Predictions of a model fitted to DFT for real and hypothetical materials (not calculations)

* rhombohedral Sr₂Pd(011̄2) surface (#166): ML-r2SCAN+rVV10 work function φ 2.53 eV
* cubic Cr (#229), Cu at infinite dilution: ML-r2SCAN solution energy E_sol (elemental solute reference) 0.90 eV